Surrogate-model predictions

[ML-estimated HSE06] β-Ga2O3, As_Ga substitution next to P at a Ga site (remark: shallow levels aren't counted): ε(+4/+2) − E_V = 2.1 eV
[surrogate HSE06] 4H-SiC, Mg substituting for C next to O at an interstitial site: pair binding energy for a Fermi level at mid-gap = 1.97 eV
[estimated HSE06] m-HfO2, nearest-neighbor pair of interstitial O and an extra, interstitial Cu atom (remark: shallow levels aren't counted): transition level for +3/+2 relative to the VBM = 0.64 eV
[ML-estimated HSE06] diamond (C), complex of substitutional Mn on the C sublattice and an O interstitial: charge-conserving binding energy for Mn_C(-1) + O_i(0) → Mn_C–O_i(-1) = 4.05 eV
[ML-estimated HSE06] α-Al2O3, Mn at an Al site paired with a Ni atom at an interstitial site: complex binding energy, Mn_Al(+1) + Ni_i(+3) → Mn_Al–Ni_i(+4) = -1.03 eV
[ML-estimated HSE06] monoclinic ZrO2, Nb_Zr-P_Zr complex: binding energy (positive if they attract) (Nb_Zr(-1) + P_Zr(-1) → Nb_Zr–P_Zr(-2)) = 0.04 eV
[ML-estimated HSE06] B4 ZnO, complex of substitutional Cl on the O sublattice and Re at a Zn site (remark: shallow levels aren't counted): +3/+2 level, VBM-referenced = 1.34 eV
[ML-predicted HSE06] rutile TiO2, P_O-Li_i complex: complex binding energy with E_F at the host's own trapped hole's level = 0.01 eV
[estimated HSE06] tetragonal GeO2, Ga_Ge-Cu_i complex: fixed-charge binding energy for Ga_Ge(-1) + Cu_i(+1) → Ga_Ge–Cu_i(0) = 0.61 eV
[estimated HSE06] HfZrO4 (Pc), Ge substituting for Zr and Mg substituting for Hf on neighbouring sites, an ordered alloy: binding energy (positive if they attract) (Fermi level at mid-gap) = 0.27 eV
[ML-HSE06] bixbyite In2O3, I on O's site next to a vacancy of O: stabilization energy of the pair in I_O(+1) + v_O(+1) + e⁻ → I_O–v_O(+1) = 0.38 eV
[ML-estimated HSE06] Si-I, Li substituting for Si next to an extra, interstitial O atom: binding energy for all-neutral constituents = 1.33 eV
[ML-HSE06] wurtzite AlN, complex of boron on the aluminum site and substitutional niobium on the aluminum sublattice (remark: shallow levels aren't counted): E(0/-1) − E_VBM = 5.16 eV
[estimated HSE06] alpha-quartz SiO2 (P3221), Li_i-O_i complex: fixed-charge binding energy (q = +1) = 0.24 eV
[ML-estimated HSE06] wurtzite GaN, Mg_Ga-H_i pair: neutral complex dissociation energy = 4.18 eV
[ML-HSE06] hexagonal La2O3 (P-3m1), Sr substituting for La directly beside Cl occupying one O site: binding energy (positive if they attract) (Cl_O(+3) + Sr_La(0) → Cl_O–Sr_La(+3)) = 0.55 eV